Estimates, from a fitted model

Columns: ML-estimated formation energy [eV atom⁻¹]; ML-estimated characteristic Debye temperature [K]
Ba$_2$ErI$_7$, -1.88 121
KAg$_3$O$_2$, -0.54 173
CuRh, 0.03 359
KSeF5, -2.17 202
MgCd$_2$Hg$_2$Se$_{4.7}$Te$_{0.3}$, -0.64 166
Rb$_8$Sn$_{44}$, -0.17 166
MnS1.56O0.6H0.32, -0.93 297
Sr2AlBr, -1.04 202
WSn$_2$O$_6$, -1.91 345
RbMnFeCl$_5$, -1.61 199
CI$_2$Sc$_2$, -1.19 253
Co$_6$Rh, -0.02 428
AlHg (space group Fd$\bar{3}$m), -0.05 155
La10O19, -3.34 395
Ce$_3$N$_4$, -1.65 374
BOCl, -1.89 243
Ba$_4$Sn$_3$, -0.75 160
TaO4, -2.03 292
Sr$_2$NiSO$_6$, -2.40 406
LiBCl4, -1.45 190
Ca$_3$CoPtO$_6$, -2.29 419
SbBr$_5$ (space group P6$_3$/mmc), -0.47 106
VO3Br, -1.54 240
Sr(HO)2, -2.01 337
Ni$_4$S (space group P$\bar{4}$2$_1$c), -0.18 362
Al$_2$Fe, -0.30 596
Cs$_6$F$_{21}$Fe$_4$Li$_3$, -2.90 254
Cs$_2$NbCl$_6$, -1.97 138
KC$_3$, 0.11 282
K$_3$Na(MoSe$_4$)$_2$, -0.86 151
CaB$_3$Cl$_{11}$, -1.48 187
N$_2$W$_5$O$_{13}$ (space group P$\bar{1}$), -1.88 327